Estimates, from a fitted model

Columns: ML-estimated heat of formation [eV/atom]; ML-estimated thermal conductivity [W m⁻¹ K⁻¹]; ML-estimated bulk modulus [GPa]; ML-estimated highest phonon frequency [cm⁻¹]; ML-estimated indentation hardness [GPa]
Li₂O₉W₃Zn₂ | -2.1 3.9 140 772 8.8
TbZn3 | -0.40 21 75 202 3.50
CdAsO₃ | -1.5 3.1 90 830 4.18
SnCu₈S₆ (tin copper sulfide) | -0.31 1.0 72 358 1.80
Rh₄C₃ (rhodium carbide) | 0.08 15 240 835 8.7
GaGe (gallium germanide) | -0.01 16 59 255 3.20
KBi intermetallic | -0.44 4.2 17 132 0.53
Sc₃AgAu intermetallic | -0.51 9 90 248 3.79
monoclinic Cs₂MoO₃ (cesium molybdenum oxide) (P2₁/c) | -2.0 1.6 34 758 3.00
Cs2KGdCl6 | -2.5 0.8 19 264 0.72
NaTbF₄ (sodium terbium fluoride) | -4.0 4.1 78 420 2.02
Cd0.1Mg0.9O | -2.9 7.6 150 599 8.3
Ca₃TmV₃O₁₂ (calcium thulium vanadium oxide) | -3.1 2.7 90 914 5.6
SnH | 0.15 12 22 1510 1.94
RbAsO₃ | -1.8 2.2 28 914 1.52
In₃Os₂ intermetallic | 0.09 11 150 233 5.1
HoO (holmium oxide) | -3.1 25 150 337 8.8
Na3NbPb3Cl6O22 | -0.75 0.9 28 1001 1.30
CuAs0.9P0.1O5.5H4 | -1.2 2.6 42 2946 2.91
Nb3SeBr19 | -0.77 0.63 11 307 0.88
Rb3Ni2Pd2Cl3O18 | -0.74 2.0 33 1088 2.74
Li₃Sr₂In₂Re₃O₁₇ | -2.1 1.6 71 921 5.2
Ti₂N₂O | -2.1 7.7 200 771 12.1
cubic La₂O₇Pt₂ (Fd3̄m) | -2.2 5.3 180 667 9.9
Pr₃Tm₂As₃O₁₅ | -3.0 2.9 130 865 5.6
BaH₁₂LiY₃ | -0.62 2.9 51 1450 4.31
K₀.₇Na₀.₃B₅.₆₇ (potassium sodium boride) | -0.16 30 120 1236 23.5
ClF | -0.50 1.8 7.7 644 0.67
monoclinic Sb₃O₄Br (P2/c) | -1.4 1.5 29 655 1.88
Tm₂As₂PdSe₂S₈ | -0.8 1.5 30 429 1.82
NdMg₃Ag₃Sb₃P | -0.54 3.2 61 289 2.71
Yb₃SiBr₄Cl₉ | -2.0 0.8 19 457 1.36